{"compound": "orthorhombic SrYAu10", "space_group": "Pmmm, no. 47", "method": "ML-r²SCAN", "N(EF) [per eV per atom]": 0.411}
{"compound": "Ba5RhSb2", "space_group": "I4/mcm", "method": "ML-r²SCAN", "N(EF) [per eV per atom]": 0.392}
{"compound": "ScNbSe3", "space_group": "C2/m", "method": "ML-r²SCAN", "N(EF) [per eV per atom]": 0.281}
{"compound": "Ta9Al5Ir6S30", "space_group": "P4/nmm", "method": "ML-r²SCAN", "N(EF) [per eV per atom]": 0.244}
{"compound": "PrNiGeW", "space_group": "P4/nmm", "method": "ML-r²SCAN", "N(EF) [per eV per atom]": 0.573}
{"compound": "orthorhombic Sc2Pt2Ge3", "space_group": "Pmc21, no. 26", "method": "ML-r²SCAN", "N(EF) [per eV per atom]": 0.310}
{"compound": "orthorhombic Ba6Ir5O16", "space_group": "Cmce, no. 64", "method": "ML-r²SCAN", "N(EF) [per eV per atom]": 0.250}
{"compound": "tetragonal Sc2Y2InSe", "space_group": "I4mm, no. 107", "method": "ML-r²SCAN", "N(EF) [per eV per atom]": 0.660}
{"compound": "Y2CoB10", "space_group": "Pbam", "method": "ML-r²SCAN", "N(EF) [per eV per atom]": 0.173}
{"compound": "tetragonal Hf6ZnAl", "space_group": "P4/mmm, no. 123", "method": "ML-r²SCAN", "N(EF) [per eV per atom]": 0.81}
{"compound": "Rh3Ag4Sn", "space_group": "I4/mmm", "method": "ML-r²SCAN", "N(EF) [per eV per atom]": 0.582}
{"compound": "monoclinic LaCoC", "space_group": "P21/c, no. 14", "method": "ML-r²SCAN", "N(EF) [per eV per atom]": 0.211}